Machine-learning estimates, not calculations

At the surrogate r2SCAN+rVV10 level, LiF(110) with a Sr(001) overlayer (remark: this method failed a lab check: a work of adhesion's change between two substrates) shows a work of separation of 0.48 J/m².